Approximate values from a learned model:

We ran ML-r²SCAN on Er4Ir7Sb6 in Im-3m, #229 and found that its DFT+SOC formation energy is -0.74 eV/atom.
We ran ML-r2SCAN+U on Rb2MoF7 in Pmn21, #31 and found that its average phonon wavenumber is 244 cm^-1.